Machine-learning estimates, not calculations

With ML-predicted r²SCAN+rVV10, we obtain for Pm-3m YZn(100) on P4/mmm FePt(101) a work of separation of 3.5 J/m².